Neural-network predictions for known or invented materials (not simulated directly)

Q: What does ML-r2SCAN+rVV10 with HSE06 band edges give for the PrCuS2 (001)/CuGaSe2 (101) heterojunction (remark: 4f levels left out)?
A: The ΔE_v (PrCuS2 relative to CuGaSe2) is -0.3 eV.

Task: estimate the ML-r2SCAN with hybrid band edges result for 1L WS2 covered by Be0.6Tb0.4O1.2 (remark: a learned potential made the glass; this method failed a lab check; 4f levels left out).
Answer: ΔE_c (Be0.6Tb0.4O1.2 relative to WS2) 3.3 eV

Task: estimate the ML-r2SCAN+rVV10 with HSE06 band edges result for the AgAlS2 (101)/ZnTe (110) heterojunction.
Answer: ΔE_v (AgAlS2 relative to ZnTe) -1.0 eV

Task: estimate the ML-r2SCAN+rVV10 result for HI2Na3 (P-3m1, #164).
Answer: formation enthalpy -1.0 eV per atom

Q: What does ML-PBEsol give for Co2Ni (P6_3/mmc, #194)?
A: The bulk resistivity at room temperature is 2.8 micro-ohm cm.

Q: What does ML-r2SCAN give for the (001) surface plane of SnTi3 (Cmcm, #63)?
A: The electron work function is 4.2 eV.

Task: estimate the ML-r2SCAN+rVV10 result for a stack of two ZnAsS3 monolayers (remark: this method failed a lab check).
Answer: work of adhesion (W_ad) 0.27 J m⁻²

Q: What does ML-r2SCAN with HSE06 band edges give for the point defect Pm_Lu in C3Lu4 (I-43d, #220) (in the growth regime where the defect forms most readily) (remark: further charges may be stable)?
A: The defect formation energy at mid-gap is 0.5 eV.

Task: estimate the ML-PBEsol result for the (110) surface plane of Ba2Rh2Sn (Immm, #71).
Answer: electron work function 2.3 eV

Task: estimate the ML-r2SCAN+rVV10 result for a film of Ir (111) on Ti2N (101) (remark: this method failed a lab check).
Answer: separation work 4.3 J m⁻²

Q: What does ML-HSE06 give for NbO4Sc (P2/c, #13)?
A: The static relative permittivity is 24.

Task: estimate the ML-r2SCAN with HSE06 band edges result for PtZn on 6H-SiC (0001) (remark: this method failed a lab check).
Answer: Schottky barrier Φ_n 1.6 eV